Estimates, from a fitted model

Columns: ML-estimated formation enthalpy [eV/atom]; ML-estimated atomic volume [Å³ per atom]
PbCr4 | 0.19, 14.60
YGa1.5Al0.5 [P6/mmm] | -0.69, 21.1
CCl2 | -0.19, 23.4
FI | -0.9, 25.2
IrHg2 | 0.07, 20.8
GaLi3H6 | -0.22, 9.34
Ru2Y | -0.26, 17.71
Sb2Ta3O6 | -2.3, 14.79
Pb2MnS3O10 | -1.6, 13.83
Pt2Mg | -0.60, 15.86
InLi3N2 | -0.49, 10.13
YP2 | -1.2, 20.0
Rb9K4O3 | -0.64, 54.8
W11Zn2 | 0.07, 15.65
ordered Sr0.5Ca0.5O | -3.2, 15.38
NiGa3 [P42/mnm] | -0.31, 15.57